VAl [Pmma] by ML-r2SCAN → transverse sound speed 4.13 km/s
Hf2Pd3 [C2/m] by ML-r2SCAN → transverse sound speed 2.05 km/s
Ni2Pd5Te [C2/m] by ML-r2SCAN → transverse sound speed 1.93 km/s
SrCu2Zn [R-3m] by ML-r2SCAN → transverse sound speed 2.10 km/s
V5Se2S6 [C2/m] by ML-r2SCAN → transverse sound speed 3.40 km/s
Tb6Nb23NiPt8 [Fm-3m] by ML-r2SCAN → transverse sound speed 2.51 km/s
MoSb [Pnma] by ML-r2SCAN → transverse sound speed 2.75 km/s
Er4Co2NiSi3I [P1] by ML-r2SCAN → transverse sound speed 2.39 km/s